Estimated by a model fitted to DFT

estimated r2SCAN+rVV10 run on orthorhombic Ag₂BaSnS₄(010) with a trigonal La₂O₂S(0001) overlayer finished: work of separation = 0.42 J m⁻²
estimated r2SCAN+rVV10 run on 1:2 ordered perovskite Ba₃MgNb₂O₉(10-12) with a tetragonal ZnGa₂Te₄(001) overlayer finished: work of separation = 0.99 J m⁻²
estimated r2SCAN+rVV10 run on tetragonal NbPd₃(001) with a tetragonal CuAl₂(101) overlayer finished: work of separation = 3.66 J m⁻²
estimated r2SCAN+rVV10 run on cubic YZn(110) with an antiperovskite Ti₃InN(100) overlayer finished: work of separation = 2.59 J m⁻²
estimated r2SCAN+rVV10 run on rhombohedral RbNdSe₂(10-11) with a tetragonal Ta₃B₂(111) overlayer (remark: this method failed a lab check: work of separation) finished: work of separation = 1.45 J m⁻²
estimated r2SCAN+rVV10 run on Rh(111)/Si-terminated V₃Si(111) (A15 structure) (remark: this method has passed no lab check, and failed one on pairs that react) finished: work of separation = 5.05 J m⁻²
estimated r2SCAN+rVV10 run on cubic Cu₃VS₄(100) with a B2 TbMg(100) overlayer (remark: this method failed a lab check: work of separation) finished: work of separation = 2.64 J m⁻²
estimated r2SCAN+rVV10 run on Pnma SnS(100) on P-3m1 MgBe2N2(0001) finished: work of separation = 0.38 J m⁻²
estimated r2SCAN+rVV10 run on cubic MgPd(111) with a cubic Fe₃O₄(111) overlayer finished: work of separation = 2.12 J m⁻²
estimated r2SCAN+rVV10 run on tetragonal K₂PdCl₄(100) with a hexagonal Mg(0001) overlayer (remark: this method failed a lab check: work of separation) finished: work of separation = 0.46 J m⁻²
estimated r2SCAN+rVV10 run on tetragonal CaMoO₄(112) with a hexagonal Re(0001) overlayer (remark: this method failed a lab check: work of separation) finished: work of separation = 1.26 J m⁻²
estimated r2SCAN+rVV10 run on cubic Tl₂PtCl₆(110) with a fluorite-type PrH₂(111) overlayer (remark: this method failed a lab check: work of separation) finished: work of separation = 1.59 J m⁻²
estimated r2SCAN+rVV10 run on cubic Pd₃Sn(100) with an orthorhombic ZrPtGe(001) overlayer finished: work of separation = 3.66 J m⁻²
estimated r2SCAN+rVV10 run on Fm-3m PtIn2(110) on Fm-3m Cu(100) finished: work of separation = 2.57 J m⁻²
estimated r2SCAN+rVV10 run on rhombohedral Al₂O₃(0001) with a trigonal Nd₂O₂Se(0001) overlayer finished: work of separation = 1.82 J m⁻²
estimated r2SCAN+rVV10 run on tetragonal Hf₅Te₄(110) with a B2 TiTc(100) overlayer finished: work of separation = 2.68 J m⁻²